Machine-learning estimates, not calculations

{"compound": "4H-SiC", "space_group": "P63mc", "system": "Lu_Si-C_i complex", "method": "ML-predicted HSE06", "pair binding energy (Lu_Si(+1) + C_i(+2) → Lu_Si–C_i(+3)) [eV]": 1.35}